1. Al₂CdS₄ [Imma], S vacancy diffusion, ion charge: 2, path: the easiest: ML-r2SCAN+rVV10 on a learned potential's paths migration barrier 1.00 eV
2. MgAl2V3O8 [R-3m], interstitial Mg: ML-r2SCAN with HSE06 band edges (remark: further charges may be stable) transition level above valence band (+1/0) 1.93 eV
3. AuCrMn₇Y₂C₂ [P4/mmm], C vacancy diffusion, path: the easiest: ML-r2SCAN on a learned potential's paths migration barrier 2.41 eV
4. Pt₂CoCs₂Se₄ [Fmmm]: ML-r2SCAN+rVV10 mean electron effective mass 1.81 electron masses